A fitted model's guesses for known or invented materials (not calculations).

1. Mg₂O₁₁SrTh₂Ti₂ (R3̄c, no. 167): ML-r²SCAN+rVV10 bulk modulus 177 GPa
2. ZrNiRh (Cmcm): ML-r2SCAN bulk modulus 188 GPa
3. B₄Ru₄Y₃ (I4/mmm, no. 139): ML-r2SCAN bulk modulus 131 GPa
4. HfPd₂S₆Sc (Amm2, no. 38): ML-r2SCAN bulk modulus 62 GPa
5. H₃S₂Se₄Ta₃ (Cmmm, no. 65): ML-r²SCAN+rVV10 bulk modulus 44.6 GPa
6. FeSc₈Ta₃ (Cm, no. 8): ML-r2SCAN bulk modulus 80 GPa
7. H₆Rh₂Th (P6/mmm, no. 191): ML-r2SCAN bulk modulus 142 GPa
8. AcO₂SeY (P3m1, no. 156): ML-r2SCAN bulk modulus 102 GPa
9. CaPb31Se32 (Pm-3m): ML-r²SCAN+rVV10 bulk modulus 55 GPa
10. B₂NiRh₅Sc₂ (P4/mbm, no. 127): ML-r2SCAN bulk modulus 213 GPa
11. HfNi₆W (P6₃/mmc, no. 194): ML-r2SCAN bulk modulus 236 GPa
12. Cs₂F₆Ti (P3m1, no. 156): ML-r2SCAN bulk modulus 20.6 GPa
13. Hf₂N₃Y₂ (C2/m, no. 12): ML-r2SCAN bulk modulus 166 GPa
14. Cu₅La₃Mg₆Ni₄ (P6₃mc, no. 186): ML-r2SCAN bulk modulus 71 GPa
15. La₁₂MgS₂₃Si₃Y₁₂ (P4/mmm, no. 123): ML-PBEsol bulk modulus 85 GPa
16. La3HgMoHS7 (Cc): ML-r²SCAN+rVV10 bulk modulus 57 GPa